Estimated by a model fitted to DFT

estimated HSE06 gives the Cd-on-Sn substitution and substitutional Mg on the Sn site side by side in rutile SnO2 (P42/mnm) an equilibrium binding energy at the valence band's top of 0.86 eV.
ML-HSE06 predicts that the Mn_Hf-Sr_Hf pair in monoclinic HfO2 has a reaction energy gain for Mn_Hf(-1) + Sr_Hf(-2) → Mn_Hf–Sr_Hf(-3) of 0.03 eV.
surrogate HSE06 gives a complex of Si substituting for Al and W replacing an Al atom in θ-Al2O3 a binding energy (positive if they attract) (Si_Al(0) + W_Al(-1) → Si_Al–W_Al(-1)) of 1.04 eV.
estimated HSE06 predicts that Fe on the Al site paired with a Zr atom occupying an Al site in w-AlN has a binding energy of the complex formed via Fe_Al(-1) + Zr_Al(+1) → Fe_Al–Zr_Al(0) of 0.89 eV.
ML-estimated HSE06 predicts that the first-neighbour pair formed by interstitial Cr and Sc on the In sublattice in bixbyite In2O3 (Ia-3) has a binding energy (positive if they attract) (Sc_In(0) + Cr_i(+2) → Sc_In–Cr_i(+2)) of 0.32 eV.
ML-estimated HSE06 predicts that C on N's site next to interstitial Ni in Si2N2O (Cmc21) has a stabilization energy of the pair in C_N(0) + Ni_i(+1) → C_N–Ni_i(+1) of 0.8 eV.
ML-estimated HSE06 gives Al on C's site next to Ti on C's site in diamond a complex binding energy for total charge +2 of 2.85 eV.
surrogate HSE06 gives Ca replacing a Zn atom next to Cl substituting for S in zinc-blende ZnS (F-43m) a binding energy when E_F lies at mid-gap of 0.23 eV.
ML-estimated HSE06 predicts that a complex of one Be atom in an interstitial position and a single Cu atom replacing Si at nearest-neighbour separation in silicon has a reaction energy gain for Cu_Si(0) + Be_i(0) → Cu_Si–Be_i(0) of 1.88 eV.
ML-estimated HSE06 predicts that the nearest-neighbour pair of one Sr atom in place of a host Ga atom and Ni at an interstitial site in zinc-blende GaAs (F-43m) has a charge-neutral pair binding energy of 0.71 eV.
ML-estimated HSE06 gives one C atom in place of a host As atom as a nearest neighbour of Mo occupying one B site in zinc-blende BAs a binding energy of the -1 complex of 0.81 eV.
estimated HSE06 gives the Cd_Ga-Cl_i pair in zinc-blende GaSb a defect-pair binding energy for Cd_Ga(-1) + Cl_i(+1) → Cd_Ga–Cl_i(0) of 0.38 eV.
ML-predicted HSE06 gives a single B atom replacing Zr directly beside Ga occupying one Zr site in monoclinic ZrO2 (P21/c) a binding energy at E_F = the conduction band's bottom of 0.13 eV.
surrogate HSE06 gives Cd in place of one Ga atom next to a Cu_i interstitial in wurtzite GaN a binding energy for E_F pinned at the conduction band's bottom of 0.72 eV.
estimated HSE06 gives B replacing a Si atom next to N replacing a Si atom in 4H-SiC (P63mc) a defect-pair binding energy for B_Si(-1) + N_Si(-1) → B_Si–N_Si(-2) of -0.19 eV.
ML-estimated HSE06 gives an extra Cu atom between lattice sites in the first coordination shell of substitutional Sc on the Sn site in α-SnO a charge-neutral pair binding energy of 1.16 eV.
ML-predicted HSE06 predicts that the B_N-Se_N pair in h-BN (P63/mmc) has a binding energy (positive if they attract) (between neutral defects) of 3.01 eV.
surrogate HSE06 predicts that a vacancy on the Ge sublattice in the first coordination shell of one I atom in place of a host Ge atom in diamond-cubic Ge (Fd-3m) has a binding energy of the 0 complex of 3.16 eV.
ML-HSE06 predicts that the nearest-neighbour configuration of one Zn atom in place of a host Cd atom and interstitial Cu in zinc-blende CdTe has a binding energy at E_F = mid-gap of 0.12 eV.
ML-HSE06 hybrid DFT gives P on Se's site next to interstitial vanadium (V, which isn't a vacancy) in 2H-WSe2 (P63/mmc) an association energy (Fermi energy at the conduction band edge, energy released on pairing) of 0.56 eV.
surrogate HSE06 gives a Cu_La substitution next to a vacant O site in hexagonal La2O3 (P-3m1) a binding energy with pair and constituents neutral of 5.85 eV.
estimated HSE06 gives a complex of Al substituting for Zn and As substituting for Zn in ZnTe (F-43m) a binding energy at E_F = mid-gap of 0.51 eV.
estimated HSE06 predicts that Sr substituting for Hf and a single Zr atom replacing Hf on neighbouring sites in hafnon, HfSiO4 has a stabilization energy of the pair in Sr_Hf(+2) + Zr_Hf(0) → Sr_Hf–Zr_Hf(+2) of -0.16 eV.
surrogate HSE06 predicts that C in place of one As atom next to Hf substituting for Al in zinc-blende AlAs has a binding energy (positive if they attract) (Fermi level at mid-gap) of 0.61 eV.